ML estimates for materials that may not exist.

| formula | symmetry | case | theory | remark | result |
|---|---|---|---|---|---|
| ScGeSe3 | Cmc21 | - | ML-r2SCAN+rVV10 | - | E_f -1.05 eV per atom |
| amorphous Pr54Ga46 oxynitride with 27% N | - | - | an ML model of a learned potential | - | dens. 5.48 g/cc |
| Cu3HfO5 | P1 | - | ML-r2SCAN | - | hole effective mass 4.6 m0 |
| Ra3Mo2O9 | R-3m | - | ML-HSE06 | - | electronic dielectric constant 4.15 |
| Br8FrIn2K | I-4 | - | ML-HSE06 | - | estimated bandgap 4.12 eV |
| a-SiO2-P2O5-GeO2 (molar ratio 81.1:8.1:10.8) | - | - | ML-r2SCAN | a learned potential made the glass | ε(0) 4.10 |
| BaMo3S14 | R3m | - | ML-r2SCAN+rVV10 | without LO-TO splitting | highest phonon wavenumber at q = 0 (without LO–TO splitting) 547 cm⁻¹ |
| V15O32 | Fmmm | - | ML-r2SCAN | - | elastic shear modulus 84 GPa |
| InxGa1−xP (x = 0.3125)/InxAl1−xAs (x = 0.3125) interface, coherently strained to (001)-oriented GaAs | - | - | ML-HSE06+SOC | this method failed a lab check | valence-band edge of In0.3125Ga0.6875P above that of In0.3125Al0.6875As -0.18 eV |
| (015)-oriented LiNb5Ru6 surface | Immm | - | ML-r2SCAN | - | surface energy 2.50 J m-2 |
| GdNOSr | R3m | - | ML-r2SCAN | - | incompressibility 114 GPa |
| a-Si0.57Al0.38B0.05O0.86N0.62 | - | - | ML-r2SCAN+rVV10 | a learned potential made the glass | Young's modulus (Y) 160 GPa |
| (110)-oriented CaFN4PY2 surface | I4/mcm | from the bulk band edges | ML-HSE06 | - | ionization potential 4.31 eV |
| Ba9Mn7O20 | C2/c | - | ML-r2SCAN | - | average electron effective mass 13.0 m0 |
| MnIr2Ga2 | P-3m1 | - | ML-r2SCAN | - | Drude plasma frequency 4.89 eV |
| SiO1.71N0.19 in contact with WSe2 monolayer | - | - | ML-r2SCAN with hybrid band edges | a learned potential made the glass; this method failed a lab check | ΔEc (Si1O1.71N0.19 relative to WSe2) 2.21 eV |